Surrogate-model predictions

| crystal | system | functional | remark | result |
|---|---|---|---|---|
| zinc-blende cadmium telluride | F on the Te site neighboring Sn on the Cd site | estimated HSE | - | pair binding energy for (F_Te-Sn_Cd)′ from F_Te′ + Sn_Cd× (positive if bound) 0.9 eV |
| m-hafnium oxide | F on the O site neighboring Si on the O site | ML-predicted HSE | shallow levels aren't counted | (5+/3+) level's depth below the conduction band minimum 3.24 eV |